Machine-learning estimates, not calculations

When a complex of substitutional Mo on the Hf sublattice and the Hf vacancy in monoclinic HfO2 (space group P21/c) is calculated with surrogate HSE06 (remark: shallow levels aren't counted), the thermodynamic -4/-5 level above the valence band is 5.49 eV. When interstitial Ga next to interstitial H in wurtzite GaN (space group P63mc) is calculated with estimated HSE06, the energy lowering upon pairing, Ga_i(+3) + H_i(+1) → Ga_i–H_i(+4) is -0.98 eV. We ran estimated HSE06 on an Au_Si substitution next to substitutional Be on the Si sublattice in 3C-SiC and found that its complex binding energy for total charge 0 is 0.73 eV. We ran estimated HSE06 on a nearest-neighbor pair of Ti replacing an Al atom and a Na atom occupying an Al site in corundum (Al2O3) and found that its binding energy (positive if they attract) (between neutral defects) is 3.78 eV. We ran ML-estimated HSE06 on Ga at a site normally held by O adjacent to the Ni_i defect in monoclinic Ga2O3 and found that its energy gain upon Ga_O(0) + Ni_i(+1) → Ga_O–Ni_i(+1) is 1.23 eV. When the 1NN complex of the Mn_i defect with La occupying one Zr site in Hf0.5Zr0.5O2 in hafnia's polar orthorhombic form, with Hf and Zr in alternate (001) planes is calculated with ML-HSE06, the charge-conserving binding energy for La_Zr(-1) + Mn_i(-1) → La_Zr–Mn_i(-2) is 0.14 eV. When a complex of an extra, interstitial Co atom and an extra, interstitial H atom in α-quartz GeO2 (space group P3121) is calculated with estimated HSE06, the energy lowering upon pairing, Co_i(+2) + H_i(+1) → Co_i–H_i(+3) is -1.21 eV. We ran surrogate HSE06 on As on C's site next to interstitial vanadium (V, which isn't a vacancy) in C (space group Fd-3m) and found that its binding energy of the complex for E_F at midgap (positive if bound) is 0.19 eV. When Be at an interstitial site as a nearest neighbour of the Si-on-O substitution in monoclinic ZrO2 is calculated with estimated HSE06 (remark: shallow levels aren't counted), the E_C − ε(+2/0) is 2.46 eV. We ran estimated HSE06 on the Pt_Si-Ni_i pair in c-Si and found that its binding energy of the pair in charge state +1 is 0.39 eV. When a complex of S on the O sublattice and a single Cu vacancy at nearest-neighbour separation in cuprite (Cu2O) is calculated with estimated HSE06, the binding energy (positive if they attract) (S_O(0) + v_Cu(0) → S_O–v_Cu(0)) is 1.34 eV. When a complex of Zr substituting for Si and a N atom at an interstitial site in alpha-quartz SiO2 (space group P3221) is calculated with surrogate HSE06 (remark: shallow levels aren't counted), the E(+2/+1) − E_VBM is 0.81 eV. When a nearest-neighbor pair of Ge in place of one Ga atom and a Fe_Ga substitution in zinc-blende GaAs (space group F-43m) is calculated with ML-HSE06, the neutral complex dissociation energy is 1.17 eV. We ran estimated HSE06 on the first-neighbour pair formed by a single Cu interstitial and Y occupying one Sn site in α-SnO (space group P4/nmm) and found that its binding energy associated with Y_Sn(+1) + Cu_i(+1) → Y_Sn–Cu_i(+2) is -0.12 eV.